{"compound": "LaCe₅Mn₂Al₁₀Sn₃", "space_group": "#139", "method": "ML-r²SCAN", "bulk elastic modulus [GPa]": 65}
{"compound": "amorphous Si₀.₅₁Ge₀.₄₉O₂", "method": "ML-r2SCAN with HSE06's shift", "remark": "a learned potential made the glass; this method failed a lab check", "estimated Tauc gap [eV]": 5.65}
{"compound": "amorphous Si55Y45 oxynitride with 8% N", "method": "ML-r2SCAN+rVV10", "remark": "a learned potential made the glass", "dens. [g/cm^3]": 3.83}
{"compound": "Sr2InAlTe5", "space_group": "Cmc21", "system": "(010) surface", "method": "ML-r2SCAN+rVV10", "valence band maximum below the vacuum level [eV]": 5.18}
{"compound": "iron (110)/monazite-structured lanthanum phosphate (001) stack", "method": "ML-r2SCAN+rVV10 with HSE06 band edges", "electron injection barrier [eV]": 2.96}
{"compound": "Cmcm Ca3VN3(001) on P42/mnm MnO2(101)", "method": "ML-r2SCAN+rVV10 with HSE06 band edges", "valence band lineup (film measured from the substrate) [eV]": 0.76}
{"compound": "HfPd(111)", "space_group": "#63", "method": "ML-GGA-PBEsol", "surface energy γ [J/m2]": 1.81}
{"compound": "thiospinel MnCo₂S₄", "system": "temperature: 300 K", "method": "ML-r²SCAN", "monoisotopic lattice thermal conductivity [W/(m K)]": 24.9}
{"compound": "La₇ScZn₇Ir", "space_group": "#174", "method": "ML-r²SCAN", "estimated band gap Eg [eV]": 0.00}
{"compound": "ordered Rb₀.₇₅Na₀.₂₅O₂", "space_group": "#121", "method": "ML-HSE", "estimated band gap Eg [eV]": 2.62}
{"compound": "GaSi4C4N", "space_group": "R3m", "system": "temperature: 300", "method": "ML-r²SCAN", "isotopically pure average lattice thermal conductivity at 300 K (r2SCAN, BTE) [W/(m K)]": 229}
{"compound": "AgBi2PaO4(MoO3)2", "space_group": "P-1", "system": "(110) surface", "method": "ML-r²SCAN", "valence band maximum below the vacuum level [eV]": 4.50}